Rough figures, taken from calculations and perturbed at random.

We consider Ge on (001)-oriented Si0.25Ge0.75 with N occupying Ge or Si lattice sites at the interface (1.59×10¹⁴ per cm²) (remark: another sort of site lies lower; the alloy is an ordered stand-in), for which the approximate DFT-r2SCAN ΔE (interstitial in Si0.25Ge0.75 interior minus main interface site) is -1.24 eV.
The approximate DFT-HSE06 value of the pairing energy for neutral pair from neutral constituents (positive = bound) for the Al_Ge–F_i complex in diamond-cubic Ge is 1.15 eV.
At the approximate DFT-r2SCAN level, the 3D migration energy barrier Em for Cl migration by the interstitial mechanism in In2O3 (Ia-3, bixbyite, charge +1) is 1.43 eV.
Result for Ag_i migration in orthorhombic N2OSi2 (neutral, unpaired electrons: 1), approximate DFT-r2SCAN level, migration energy (Em) parallel to [0 0 1]: about 0.08 eV.
The approximate r²SCAN+rVV10 with HSE06 band edges prediction for the VBO (As2Te3 relative to Sr2PdO3) of the As2Te3 (001) [C2/m]/Sr2PdO3 (001) [Immm] interface is 1.06 eV.
Note that the approximate r²SCAN+rVV10 with HSE06 band edges ΦBn for Pd2Si (0001) [P-62m]/WS2 (0001) [P63/mmc] (remark: this method failed a lab check: a barrier's change between two metals on one substrate) is about 0.22 eV.
For the Mg_B–v_N complex in h-BN (P63/mmc), the pairing energy for Mg_B (q = 0) + v_N (q = +1) ⇌ (Mg_B–v_N) (q = +1) (positive = bound) expected from approximate DFT-HSE06 is 3.70 eV.
Checked the approximate dielectric-dependent hybrid+SOC VBO (CaTi0.5Ge0.5O3 relative to BiAl0.75Sc0.25O3) for a CaTi0.5Ge0.5O3/BiAl0.75Sc0.25O3 heterostructure grown on BiAl0.75Sc0.25O3(001) and got about -1.3 eV.
If approximate DFT-HSE06 is used for C on O's site next to F on O's site in bixbyite In2O3 (Ia-3) (remark: C_O–F_O(+7) may not be converged; C_O(+6) may not be converged), the resulting pairing energy for Fermi level at the host's own trapped hole's level (positive = bound) is about -1.81 eV.
Applied to Al migration by the vacancy mechanism in SiC (P63mc, 4H, on Si's site, paired with a vacancy of Si, charge -2, unpaired electrons: 3) (remark: The lowest form has the vacancy as far from the guest as the definition allows, so they may repel, and be kept together only by the definition; If the spin changes on the way, to 1 unpaired electrons, the barrier in r2SCAN could be as low as 3.64 eV), approximate DFT-r2SCAN gives the upper bound on the 3D migration barrier as about 5.09 eV.
Here the CBO (NaTa0.75Nb0.25O3 relative to BaTiO3) for BaTiO3/NaTa0.75Nb0.25O3 on GdScO3(001) (remark: this method failed a lab check: barrier for electrons) is given by approximate dielectric-dependent hybrid+SOC as 0.08 eV.
Within approximate r²SCAN+rVV10 with HSE06 band edges, the CBO (BaMg2P2 relative to ZnTe) for the BaMg2P2 (10-11) [P-3m1]/ZnTe (100) [F-43m] interface comes to about -0.53 eV.
Modelling the WSe2 (0001) [P63/mmc]/PbSe (111) [Fm-3m] interface with approximate r²SCAN+rVV10 with HSE06 band edges, one finds that the VBO (WSe2 relative to PbSe) is about -1.2 eV.
For a system consisting of C_i migration in orthorhombic N2OSi2 (-2 charge state), the approximate DFT-r2SCAN upper bound on the 3D migration barrier is 3.00 eV.
